Learned estimates of DFT results for possibly hypothetical materials (not calculations).

ML-DFT (r2SCAN) run on LiScGeS₃ [P2₁/m, monoclinic] finished: εs = 27.5
ML-DFT (r2SCAN) run on interface between crystalline V₃ZrN₄ and amorphous hafnium oxide (remark: a learned potential made the glass; this method failed a lab check) finished: effective work function (EWF) = 3.76 eV
ML-r2SCAN+rVV10 run on P–Te glass (51 at.% P and 49 at.% Te) (remark: a learned potential made the glass) finished: volumetric mass density = 4.55 g cm⁻³
ML-DFT (r2SCAN) run on Y2MgSiP4 [P3121] finished: ΔEf = -1.10 eV atom⁻¹
ML-r2SCAN+rVV10 run on C₁₃H₁₅N₃O₂S [P1̄, triclinic] finished: me* = 6.6 m_0
ML-hybrid DFT (HSE06) run on GdCrTeO₆ [P3̄1c, trigonal] finished: predicted bandgap energy = 4.50 eV
ML-DFT (r2SCAN) run on MgAl₄ [P3̄m1, trigonal], (Al_Mg + Mg_Al) defect complex, charge: 0 finished: E_f (close antisite pair) = 0.40 eV
ML-r2SCAN+rVV10 with HSE06 band edges run on film of fluorite thorium dioxide (111) on rock-salt magnesium oxide (100) finished: valence band offset (ThO₂ relative to MgO) = -0.43 eV
ML-r2SCAN+U run on CoGeAsO₆ [C2/c, monoclinic], temperature: 300 K finished: monoisotopic lattice thermal conductivity = 13.7 W/m·K
ML-hybrid DFT (HSE06) run on SiF [P-3m1] finished: predicted bandgap energy = 1.60 eV
ML-r2SCAN+rVV10 with HSE06 band edges run on film of cubic rubidium oxide (111) on rhombohedral TlErS₂(0001) (remark: 4f levels left out) finished: valence band offset (Rb₂O relative to TlErS₂) = -0.12 eV
ML-r2SCAN+rVV10 run on CdRb₂I₆ [R3, rhombohedral] finished: effective mass of a hole (m*h) = 2.55 m_0
ML-r2SCAN with hybrid band edges run on amorphous SnₓTi₁₋ₓO₂ (x = 0.6)/1L-MoSe₂ interface (remark: a learned potential made the glass; this method failed a lab check) finished: conduction band offset (Sn₀.₆Ti₀.₄O₂ relative to MoSe₂) = -0.57 eV
ML-r2SCAN+rVV10 run on AlSF [Pbca, orthorhombic], (021) surface finished: IP = 7.27 eV
ML-DFT (r2SCAN) run on FeCo6Mg2 [P-62m] finished: ΔEf = 0.10 eV atom⁻¹
ML-r2SCAN+rVV10 run on C₁₃H₉IN₂O₂ [P1̄, triclinic] finished: shear elastic modulus = 5.4 GPa